Predictions of a model fitted to DFT for possibly hypothetical materials (not calculations).

## Ba₂Y₅Mg₁₈Zn₃ (R3̄m, No. 166)
ML-DFT (r2SCAN) results
reflectance at 650 nm: 65 %